Approximate values: calculated results with some random noise added.

The transition level below conduction band (-1/-2) for the vacancy–H complex (V(O)–H(i)) in cubic Sc2O3 (remark: at or just beyond a band edge in HSE06), according to approximate DFT-HSE06, is about -0.20 eV.
For a system consisting of the F–F complex (F(O)–F(O)) in C-type Y2O3, the approximate DFT-HSE06 transition level below conduction band (-1/-2) is -0.37 eV.
System: the Mg–vacancy complex (Mg(Ga)–V(P)) in GaP (gallium phosphide); functional: approximate DFT-HSE06; transition level below conduction band (-1/-2): 0.7 eV.
Estimated transition level below conduction band (+2/+1) for the La–Ta complex (La(Hf)–Ta(Hf)) in HfZrO4 (hafnium zirconium oxide) (Pc, monoclinic, compositionally ordered alloy) (remark: the host may rearrange around La_Hf–Ta_Hf(+2)) (approximate DFT-HSE06): about 5.2 eV.
Using approximate DFT-HSE06, we find that the transition level below conduction band (+2/0) for the In–S complex (In(Ga)–S(O)) in beta-Ga2O3 (C2/m, monoclinic) is 2.72 eV.
Within approximate DFT-HSE06, the transition level below conduction band (+1/0) for the Si–Si complex (Si(Hf)–Si(Hf)) in HfZrO4 (hafnium zirconium oxide) (Pc, monoclinic, compositionally ordered alloy) comes to 4.7 eV.
With the approximate DFT-HSE06 functional, the transition level below conduction band (-3/-5) for the vacancy–H complex (V(Hf)–H(i)) in hafnon (HfSiO4) (remark: v_Hf–H_i(-5) may not be converged) works out to 0.29 eV.
Approximate DFT-HSE06 transition level below conduction band (-1/-2) for C at the O position (C(O)) in corundum (Al2O3): 2.83 eV.
Q: What is the approximate DFT-HSE06 transition level below conduction band (+1/0) for the Mg–Sn complex (Mg(Ga)–Sn(Ga)) in monoclinic Ga2O3? A: 2.9 eV.
Modelling Al on La's site next to Zr on La's site in hexagonal La2O3 (P-3m1) with approximate DFT-HSE06, one finds that the transition level below conduction band (+1/-1) is 1.10 eV.
Approximate DFT-HSE06 predicts the transition level below conduction band (-3/-4) for Si on Hf's site next to W on Hf's site in monoclinic HfO2 (P21/c) (remark: some electrons of Si_Hf–W_Hf(-3) may be the host's own) to be 0.34 eV.
For Ti on Hf's site next to Y on Hf's site in HfO2 (Pca21), the transition level below conduction band (0/-1) at the approximate DFT-HSE06 level of theory is about 5.46 eV.
For the transition level below conduction band (+2/0) of the F–Si complex (F(O)–Si(La)) in hexagonal La2O3 (P-3m1, trigonal), approximate DFT-HSE06 yields about 1.14 eV.
What does approximate DFT-HSE06 give for the transition level below conduction band (+1/0) of Ca at the Al position (Ca(Al)) in corundum (Al2O3)? 7.5 eV.
With exchange and correlation described by approximate DFT-HSE06, the transition level below conduction band (-1/-3) for the Mg–Y complex (Mg(Ti)–Y(Ti)) in anatase TiO2 (I4_1/amd, tetragonal) is about 1.77 eV.
The entry for the C–H complex (C(O)–H(i)) in m-ZrO2 records the approximate DFT-HSE06 transition level below conduction band (+3/+1) as 2.37 eV.
Turning to Ca on Hf's site next to Sr on Hf's site in monoclinic HfO2 (P21/c) (remark: the host may rearrange around Ca_Hf–Sr_Hf(-1); the host may rearrange around Ca_Hf–Sr_Hf(-2)), the approximate DFT-HSE06 transition level below conduction band (-1/-2) amounts to about 4.6 eV.
